Estimated by a model fitted to DFT

We ran ML-DFT-HSE06 on the La-Se pair (LaAl–SeN) in wurtzite AlN and found that its E$_{bind}$ (> 0 is attractive) for neutral pair from neutral constituents is 0.36 eV. We ran ML-estimated DFT-HSE06 on the Ag-Cu pair ($\mathrm{Ag_{Ga}}$–$\mathrm{Cu_{i}}$) in cubic GaAs and found that its E$_{bind}$ (> 0 is attractive) for ($\mathrm{Ag_{Ga}}$–$\mathrm{Cu_{i}}$)′ formed from $\mathrm{Ag_{Ga}}$′′ + $\mathrm{Cu_{i}}^{•}$ is 0.89 eV. We ran surrogate DFT-HSE06 on the Cl-Cl pair ($\mathrm{Cl_{C}}$–$\mathrm{Cl_{i}}$) in 4H-SiC [P6$_3$mc] and found that its E$_{bind}$ (> 0 is attractive) for neutral pair from neutral constituents is 2.6 eV. When K on Zr's site next to Na on Zr's site in monoclinic ZrO2 [P21/c] is calculated with estimated DFT-HSE06, the E$_{bind}$ (> 0 is attractive) for ($\mathrm{K_{Zr}}$–$\mathrm{Na_{Zr}}$)′′ formed from $\mathrm{K_{Zr}}$′ + $\mathrm{Na_{Zr}}$′ is 1.55 eV. When the Cu-Ti pair (CuHf–TiHf) in polar orthorhombic HfO$_2$ [Pca2$_1$] is calculated with ML-DFT-HSE06, the E$_{bind}$ (> 0 is attractive) for ($\mathrm{Cu_{Hf}}$–$\mathrm{Ti_{Hf}}$)$^{••}$ formed from $\mathrm{Cu_{Hf}}^{•}$ + $\mathrm{Ti_{Hf}}^{•}$ is 0.34 eV. When the Ag-C pair (AgSi–CSi) in low quartz (SiO$_2$) is calculated with surrogate DFT-HSE06, the E$_{bind}$ (> 0 is attractive) for ($\mathrm{Ag_{Si}}$–$\mathrm{C_{Si}}$)′ formed from $\mathrm{Ag_{Si}}$′ + $\mathrm{C_{Si}}^{×}$ is 1.4 eV. When Ca on Hf's site next to Zn on Zr's site in HfZrO4 [Pc] (an ordered alloy) is calculated with ML-predicted DFT-HSE06, the E$_{bind}$ (> 0 is attractive) for Fermi level at the host's own trapped hole's level is 1.1 eV. When the Ge-Hf pair (GeGa–HfIn) in InGaZnO$_4$ [P2/m] (an ordered alloy) is calculated with surrogate DFT-HSE06, the E$_{bind}$ (> 0 is attractive) for neutral pair from neutral constituents is -0.2 eV. We ran surrogate DFT-HSE06 on the Be-Sr pair (BeLa–SrLa) in A-type La$_2$O$_3$ and found that its E$_{bind}$ (> 0 is attractive) for ($\mathrm{Be_{La}}$–$\mathrm{Sr_{La}}$)$^{•}$ formed from $\mathrm{Be_{La}}^{•}$ + $\mathrm{Sr_{La}}^{×}$ is 0.84 eV. We ran ML-predicted DFT-HSE06 on Ga on Al's site next to W on Al's site in α-Al2O3 [R-3c] and found that its E$_{bind}$ (> 0 is attractive) for ($\mathrm{Ga_{Al}}$–$\mathrm{W_{Al}}$)′′ formed from $\mathrm{Ga_{Al}}^{×}$ + $\mathrm{W_{Al}}$′′ is 0.29 eV. When the Mn-P pair ($\mathrm{Mn_{In}}$–$\mathrm{P_{i}}$) in ZB InP is calculated with surrogate DFT-HSE06, the E$_{bind}$ (> 0 is attractive) for ($\mathrm{Mn_{In}}$–$\mathrm{P_{i}}$)$^{••}$ formed from $\mathrm{Mn_{In}}^{×}$ + $\mathrm{P_{i}}^{••}$ is 1.42 eV. We ran ML-predicted DFT-HSE06 on the B-In pair (BC–InC) in cubic diamond (C) and found that its E$_{bind}$ (> 0 is attractive) for ($\mathrm{B_{C}}$–$\mathrm{In_{C}}$)$^{×}$ formed from $\mathrm{B_{C}}$′ + $\mathrm{In_{C}}^{•}$ is 2.4 eV. When Hf on Y's site next to W on Y's site in cubic Y2O3 [Ia-3] is calculated with ML-estimated DFT-HSE06, the E$_{bind}$ (> 0 is attractive) for Fermi level in the middle of the gap is -0.15 eV. We ran ML-DFT-HSE06 on the Na-P pair (NaGa–PN) in wurtzite GaN [P6$_3$mc] and found that its E$_{bind}$ (> 0 is attractive) for ($\mathrm{Na_{Ga}}$–$\mathrm{P_{N}}$)′ formed from $\mathrm{Na_{Ga}}$′ + $\mathrm{P_{N}}^{×}$ is 0.57 eV. When Y on Ga's site next to interstitial H in beta-Ga2O3 [C2/m] is calculated with surrogate DFT-HSE06, the E$_{bind}$ (> 0 is attractive) for Fermi level in the middle of the gap is 0.13 eV. We ran surrogate DFT-HSE06 on Se on Sb's site next to Te on Sb's site in zinc-blende GaSb [F-43m] and found that its E$_{bind}$ (> 0 is attractive) for neutral pair from neutral constituents is 0.05 eV.